Surrogate-model predictions

[surrogate r2SCAN+rVV10] Cmcm ScGe(010) on P-62m Pt2Ge(10-10): work per unit area to separate the interface into two free surfaces = 2.91 J/m^2
[surrogate r2SCAN+rVV10] Pd(111) on NiGe(011) (MnP structure) (remark: this method has passed no lab check, and failed one on pairs that react): reversible work per unit area to separate the interface into two free surfaces = 3.36 J/m^2
[surrogate r2SCAN+rVV10] hexagonal Hf(0001) on a tetragonal SrTiN2(001) substrate (remark: this method failed a lab check: work of separation): work per unit area to separate the interface into two free surfaces = 1.61 J/m^2
[surrogate r2SCAN+rVV10] Fm-3m Rb2Se(110) on P-4m2 AlInP2(100) [zincblende (110)]: work per unit area to separate the interface into two free surfaces = 0.78 J/m^2
[surrogate r2SCAN+rVV10] fcc Co(110) on a rhombohedral LaAlO3(11-20) substrate (remark: this method failed a lab check: work of separation): work per unit area to separate the interface into two free surfaces = 1.34 J/m^2
[surrogate r2SCAN+rVV10] Fm-3m GdSb(100) on Fm-3m Cs2GeF6(111) (remark: this method failed a lab check: work of separation): work per unit area to separate the interface into two free surfaces = 0.56 J/m^2
[surrogate r2SCAN+rVV10] bcc Mo(110) on a β-BeO2H2(001) substrate (remark: this method failed a lab check: work of separation): work per unit area to separate the interface into two free surfaces = 0.8 J/m^2
[surrogate r2SCAN+rVV10] cubic TiN(100) on a cubic OsSi(100) substrate (remark: this method failed a lab check: work of separation): work per unit area to separate the interface into two free surfaces = 2.75 J/m^2
[surrogate r2SCAN+rVV10] hexagonal Cr2AlC(0001) on a body-centered tetragonal In(001) substrate: work per unit area to separate the interface into two free surfaces = 2.98 J/m^2
[surrogate r2SCAN+rVV10] orthorhombic ScAlN2(010) [wurtzite (10-10)] on a rhombohedral RbPrSe2(0001) substrate: work per unit area to separate the interface into two free surfaces = 0.48 J/m^2
[surrogate r2SCAN+rVV10] perovskite YScO3(100) on a TiO2(112) [I41/amd] substrate: work per unit area to separate the interface into two free surfaces = 1.77 J/m^2
[surrogate r2SCAN+rVV10] α-Al(111) on a tetragonal CuMnAs(100) substrate: work per unit area to separate the interface into two free surfaces = 2.09 J/m^2